Values estimated by a neural network for real and hypothetical materials (not first-principles results):

AgCd(SO4)2 (C2/m, #12) by ML-HSE -> electronic dielectric constant 3.52